Wherever a method is named below, the value is a machine-learned estimate of what it would give, not a calculation or measurement. Some random noise has been added.

In the case of the Ru-Sc pair (Ru_{Ge}–Sc_{Ge}) in zinc-blende Si0.5Ge0.5 (an ordered alloy), the complex binding energy (energy released on pairing) for neutral pair from neutral constituents from estimated HSE06 is 1.13 eV.
For the P(N)-Sr(Si) complex in β-trisilicon tetranitride (P63/m, #176), the binding energy (> 0 is attractive) for neutral pair from neutral constituents expected from estimated HSE06 is 2.2 eV.
The value we adopt for the estimated HSE06 neutral-interstitial binding energy of a monovacancy with three As substituted in its first shell in diamond-cubic Ge after capturing one nickel atom in an interstitial position is 2.8 eV.
Note that the estimated HSE06 binding energy (positive if they attract) (between neutral defects) for a Cr–In defect pair (Cr_{Si}–In_{Si}) in diamond cubic elemental silicon (Fd3̄m) is 0.5 eV.
For V_Te–Ag_i in zinc telluride (ZnTe) (F-43m, #216), the estimated HSE06 E_bind (energy released on pairing) for neutral defects is 1.5 eV.
For a single nickel interstitial placed at the RhGa-on-silicon(100) interface (remark: an idealized interface), the segregation energy per atom (most stable interface position minus a position inside the semiconductor) at the estimated r²SCAN level of theory is -1.3 eV.
We report the estimated r²SCAN relaxed work of separation for the silver(001)/calcium fluoride (111) stack with 7.9e14 atoms/cm² of chromium between the layers (remark: not checked against measurements) as about 0.7 J m-2.
Q: What is the estimated HSE06 binding energy (neutral defects, positive = bound) for an Al–Li defect pair (Al(Ge)–Li(Ge)) in zinc-blende Si0.5Ge0.5 (F-43m, an ordered alloy)? A: 0.29 eV.
Based on estimated HSE06, the binding energy (neutral defects, energy released on pairing) for Br_{O}-Mn_{i} in alpha-Al2O3 is estimated at -1.0 eV.
For reference, the estimated r²SCAN film-substrate work of separation (including relaxation, with the impurity remaining on the surface where it is more stable) for tantalum(110) bonded to pentatitanium trisilicide (10-10) with sulfur at 0.80 monolayer coverage in between (remark: not checked against measurements) is 1.59 J m-2.
Using estimated r²SCAN, we find that the segregation energy (dopant energy at the best interface site minus that inside the semiconductor) for vanadium at an interstitial site at the interface of erbium on silicon(111) (remark: an idealized interface) is -1.21 eV.
Note on an interstitial boron atom at the interface that silicon(100) forms with YGe (remark: an idealized interface): interfacial dopant segregation energy with estimated r²SCAN is -3.3 eV.
What does estimated r2SCAN+rVV10 give for the relaxed separation work (lower of the values for leaving the impurity on the film or on the substrate) of W-terminated ditungsten boride (001) covered first with zirconium at 2/3 monolayer coverage and then with tin(100) (remark: this method has passed no lab check, and failed one on pairs that react)? about 2.85 J m-2.
Turning to the Ni_i defect at the silicon(111) face beneath a layer of yttrium monotelluride (remark: an idealized interface), the estimated r²SCAN segregation energy per dopant atom amounts to -0.86 eV.
Estimated HSE06 puts the binding energy (positive if they attract) (between neutral defects) for the (Re_Zn–Sb_O) defect complex in monoclinic indium gallium zinc oxide (No. 10, ordered alloy) at 2.1 eV.
This section concerns Nb on Ge's site next to W on Ge's site in zinc-blende SiGe (F-43m, an ordered alloy), whose complex binding energy (> 0 is attractive) for neutral pair from neutral constituents in estimated HSE06 is 1.7 eV.
Modelling a single gold atom replacing W and carbon on the S sublattice in adjacent positions in the single-layer tungsten disulfide lattice with estimated HSE06, one finds that the pair binding energy (energy of the isolated neutral defects minus that of the neutral pair) is 1.61 eV.
Within the estimated HSE06 approximation, the binding energy of the complex (isolated defects minus complex) for neutral defects for the Ta(In)–Na(i) pair in In1 P1 takes the value -0.01 eV.
